{"formula": "Ba2 O6 Pb1 Zr1(10-15) slab", "sg": "P63/mmc", "xc": "ML-DFT-r2SCAN", "surface energy [J/m2]": 1.12}
{"formula": "Ac1 Ca1 O6 Sc1 Zr1", "sg": "P1", "xc": "ML-DFT-r2SCAN", "static dielectric constant": 30.9}
{"formula": "PbHfxSn1−xO3 (x = 0.25)/SrHfxSn1−xO3 (x = 0.75) heterojunction (substrate: PrScO3(001))", "xc": "an ML model of a dielectric-dependent hybrid + SOC", "remark": "this method failed a lab check", "hole barrier from the first layer into the second [eV]": 1.11}
{"formula": "Cu9 La1 Pa1 Se16 V3", "sg": "P212121", "case": "neutral Cu vacancy, Cu-rich", "xc": "ML-DFT-r2SCAN", "formation energy [eV]": 0.52}
{"formula": "Na3 O4 P1", "sg": "Pmn21", "xc": "ML-DFT-r2SCAN", "electronic permittivity": 2.19}
{"formula": "a-La2O3-ZrO2-GeO2 (35.1 mol% La2O3 and 6.8 mol% GeO2, balance ZrO2)", "xc": "ML-r2SCAN+rVV10", "remark": "a learned potential made the glass", "Young's modulus [GPa]": 99}
{"formula": "Tl3AlO6", "sg": "R-3", "xc": "ML-DFT-HSE06", "predicted band gap [eV]": 1.17}
{"formula": "Li4 Rb2 Se3", "sg": "C2/m", "case": "Mn at the Li position, in the growth regime where the defect forms most readily", "xc": "ML-r2SCAN with HSE06 band edges", "remark": "further charges may be stable", "formation energy with Fermi level in mid gap [eV]": 0.31}